The following values are all machine-learning estimates of the named functional's results, rather than calculations or measurements. Some random noise has been added.

This section concerns the nearest-neighbour configuration of a substitutional Na atom and O at an interstitial site in Si (Fd-3m), whose binding energy (separated minus paired, all defects neutral) in ML-HSE06 is 2.09 eV.
We consider the Hf-on-Ge substitution paired with interstitial S at nearest-neighbour distance in SiGe, for which the ML-HSE06 neutral complex binding energy is about 1.86 eV.
The ML-HSE06 cumulative binding energy for the dopant-decorated vacancy Bi2SnV in silicon (remark: all defects neutral) is 4.3 eV.
The predicted neutral-pair binding energy (positive when the pair is more stable than its separate neutral parts) for Ga at a site normally held by Si as a nearest neighbour of the Co interstitial in SiGe, ordered as zinc blende (the real alloy is random), using ML-HSE06, is 1.57 eV.
For the 1NN complex of Pd on a host lattice site with the Ba_Ge substitutional defect in germanium, we find the ML-HSE06 binding energy (drop in energy from two distant neutral defects to one neutral pair) to be about 1.6 eV.
Here the defect-pair binding energy (all species neutral, positive for attraction) for substitutional Li on the Si site immediately neighbouring Al at an interstitial site in SiGe is given by ML-HSE06 as 2.82 eV.
For the defect in germanium made by adding the H_i defect to a vacancy whose nearest neighbours include four S, the sequential binding energy (energy with which the preformed neutral cluster holds one further neutral interstitial) at the ML-HSE06 level of theory is about 1.56 eV.
This section concerns W at an interstitial site added to a vacancy with three Si on neighbouring lattice sites in germanium (remark: all defects neutral), whose interstitial trapping energy in ML-HSE06 is 3.96 eV.
The defect-pair binding energy (all species neutral, positive for attraction) obtained with ML-HSE06 for a single Te atom replacing Si and substitutional As side by side in Si (Fd-3m) is about 0.3 eV.
In the case of one F atom in an interstitial position and the O_i defect on neighbouring sites in SiGe (F-43m), the pair dissociation energy (energy needed to split the neutral pair into isolated neutral defects) from ML-HSE06 is 1.2 eV.
System: Mn at an interstitial site bound to a vacancy with four Se on neighbouring lattice sites in Si (Fd-3m); functional: ML-HSE06; incremental binding energy (separate cluster and interstitial minus the combined complex, all neutral): 0.2 eV.
